Estimates, from a fitted model

Each compound, then its ML-estimated band gap [electron volts]
NaI3, 1.6
PSeV, 0.35
KAuBr3, 1.5
Tl6Se0.95S0.05I4 (P4/mnc), 1.9
Lu0.2Yb0.8Se, 1.0
BaZr0.89Fe0.11O3, 3.0
Zn3S4O10Cl2, 5.3
Cs2Ce(VO4)2, 2.2